Co₃Hf in P6₃/mmc, (303̄1) facet
functional: ML-r²SCAN
surface energy: 2.38 J/m²